zinc indium bismuth selenide Zn6In7Bi6Se24 (P63mc) | ML-r2SCAN+rVV10 | predicted band gap 0.00 eV
sodium calcium yttrium telluride NaCa2YTe4 (P2/m) | ML-r2SCAN+rVV10 | shear modulus 24.9 GPa
K2Li2ZnSn4Te7 (I4/m) | ML-r2SCAN meta-GGA | shear modulus 13.9 GPa
CuPd(110)/zircon-structured ScPO4(100) stack | ML-r2SCAN+rVV10 (remark: this method failed a lab check) | work of separation 0.75 J/m²
LaSc3Ni2Bi2 intermetallic (P-3m1), (10-12) slab | ML-r2SCAN+rVV10 | work function 3.41 eV
1L SnSe2 on a Td-MoTe2 electrode | ML-r2SCAN+rVV10 | unrelaxed work of separation 0.26 J/m²
copper magnesium vanadium oxide CuMg2V2O8 (P21/c) | ML-r2SCAN and HSE06 | electronic permittivity 3.79
YAu4In4 intermetallic (P42/nmc) | ML-r2SCAN meta-GGA | formation energy -0.42 eV/atom